Rough figures, taken from calculations and perturbed at random

crystal & space group & system & method & remark & result \\
\hline
sapphire (Al2O3) & - & N on O's site & approximate HSE06 & - & ε(+1/0) referenced to the valence band edge 1.59 eV \\
anatase TiO2 & - & 1NN complex of Y substituting for Ti with Y substituting for Ti & approximate HSE06 & the host may rearrange around Y_Ti–Y_Ti(+2); the host may rearrange around Y_Ti–Y_Ti(+1) & transition level above valence band (+2/+1) 0.62 eV \\
baddeleyite (ZrO2) & - & substitutional F on the O site next to the Nb-on-Zr substitution & approximate HSE06 & - & (+2/+1) level measured from the valence band maximum 3.69 eV \\
o-HfO2 & Pca21 & Al at a site normally held by Hf adjacent to substitutional F on the O site & approximate HSE06 & - & binding energy (positive if they attract) (Al_Hf(-1) + F_O(+1) → Al_Hf–F_O(0)) 0.27 eV \\